Machine-learning estimates, not calculations

surrogate HSE06 run on θ-Al2O3, interstitial Na next to interstitial Na (remark: shallow levels aren't counted) finished: +2/0 charge-state transition energy above the VBM = 5.51 eV
ML-HSE06 run on 2H-WSe2 (P63/mmc), F on Se's site next to interstitial Fe (remark: shallow levels aren't counted) finished: transition level above valence band (+1/0) = 1.15 eV